Estimated by a model fitted to DFT

Compound  Case  Functional  Energy gain upon Cl_C(-1) + N_C(+1) → Cl_C–N_C(0) [eV]
4H-SiC  nearest-neighbor pair of a N atom occupying a C site and a Cl_C substitution  ML-estimated HSE06  0.79